Calculated results with some random noise added

[approximate r2SCAN] Sc2O3 (space group Ia-3), Hf_Sc–V_Sc complex with charge -2, bixbyite: migration barrier (in all three dimensions) = 2.77 eV
[approximate DFT (r2SCAN)] tungsten diselenide (space group P6_3/mmc), migration of the vanadium interstitial, bulk 2H, 2+ charge state, unpaired electrons: 3 (remark: r2SCAN's barrier changed by -0.15 eV from the smaller supercell to the larger, so it may not be converged in the cell's size; In r2SCAN, at the lowest form or the saddle, the supercell's whole layers have slid past each other by 0.3 Å, which one atom in a real crystal can't cause, so the real barrier may differ): migration energy in the (0 0 1) plane = 1.04 eV
[approximate r2SCAN] La2O3, F_O with a neighbouring V_O in the +3 charge state, hexagonal (remark: The guest and the vacancy have formal charges of one sign, so they may repel, and be kept together only by the definition): rate-limiting migration barrier (within the (0 0 1) plane) = 1.22 eV
[approximate r2SCAN] quartz-type GeO2, Sb on interstitial sites, q = +3: migration energy (along [0 0 1]) = 0.3 eV